Estimates for ideal, clean interfaces

surrogate r2SCAN+rVV10 predicts that a film of ScRh3(110) on Cu2CdSnS4(001) (remark: this method failed a lab check: work of separation) has a work of separation of 2.2 J/m².

surrogate r2SCAN+rVV10 gives a film of YZn(110) on Nd2O3(01-11) (remark: this method failed a lab check: work of separation) a work of separation of 1.5 J/m².

surrogate r2SCAN+rVV10 gives R-3c NdAlO3(10-14) on P21/c LaTaO4(100) a work of separation of 1.6 J/m².

surrogate r2SCAN+rVV10 gives K(110) on a Mo-terminated MoB2(0001) substrate (remark: this method has passed no lab check, and failed one on pairs that react) a work of separation of 1.1 J/m².